Machine-learning estimates, not calculations

germanium, nearest-neighbour pair of a single Al atom replacing Ge and the Co_i defect / estimated HSE06 / defect-pair binding energy for Al_Ge(-1) + Co_i(+1) → Al_Ge–Co_i(0): 0.5 eV
m-HfO2, Cd on the Hf site paired with Si on the O site / surrogate HSE06 / binding energy (positive if they attract) (Cd_Hf(0) + Si_O(+6) → Cd_Hf–Si_O(+6)): 1.98 eV
monoclinic ZrO2, O vacancy next to an extra, interstitial Be atom / surrogate HSE06 / energy gain upon v_O(0) + Be_i(0) → v_O–Be_i(0): 1.04 eV
Hf0.5Zr0.5O2 in hafnia's polar orthorhombic form, with Hf and Zr in alternate (001) planes, nearest-neighbor pair of silicon substituting for zirconium and a Li_Zr substitution / ML-estimated HSE06 / binding energy (positive if they attract) (Li_Zr(0) + Si_Zr(+1) → Li_Zr–Si_Zr(+1)): 1.04 eV